Estimated by a model fitted to DFT

compound	method	remark	separation work [J m-2]
Cmcm ZrSi(010) on Cmcm NaAlF4(010)	surrogate r²SCAN+rVV10	this method failed a lab check: work of separation	0.25
hexagonal NbN(10-10)/BiInO3(010)	surrogate r²SCAN+rVV10	this method failed a lab check: work of separation	1.29
Ti3AlC(110)/ZrSi(001)	surrogate r²SCAN+rVV10	-	3.4
OsSi(110)/SiC2N4(110)	surrogate r²SCAN+rVV10	-	0.95
Pd3Sn(111)/VIr3(111)	surrogate r²SCAN+rVV10	-	4.11
K3Bi(0001)/cubic CdSe(110)	surrogate r²SCAN+rVV10	-	0.49
Hf5Te4(110)/LaNbO4(010)	surrogate r²SCAN+rVV10	this method failed a lab check: work of separation	0.89
CuAl2(211)/Au(110)	surrogate r²SCAN+rVV10	-	2.82
NiS(11-20)/La3TaO7(001)	surrogate r²SCAN+rVV10	this method failed a lab check: work of separation	1
SrO(100)/AgCu2PS4(010)	surrogate r²SCAN+rVV10	-	0.43
PrSF(001)/K2O(111)	surrogate r²SCAN+rVV10	-	0.38
Cu(111)/Cu2CdSnTe4(101)	surrogate r²SCAN+rVV10	this method failed a lab check: work of separation	1.54